trigonal CuGe2P3 [P3m1, #156] was studied in ML-DFT-r2SCAN, where its estimated VBM–CBM gap equals 0.00 eV.

Within ML-PBEsol + SOC, tetragonal VSb3 [I4/mmm, #139] is found to have an intrinsic resistivity at 300 K of 70 uOhm cm.